Estimated by a model fitted to DFT

Within estimated HSE06, the F-Se pair (FO–SeO) in monoclinic HfO2 (P2_1/c, no. 14) (remark: shallow levels aren't counted) is found to have a transition level (+/-) above Ev of 5.29 eV.
Within surrogate HSE06, C on O's site next to N on O's site in rutile TiO2 (P42/mnm) (remark: shallow levels aren't counted) is found to have a transition level (8+/5+) above Ev of 1.05 eV.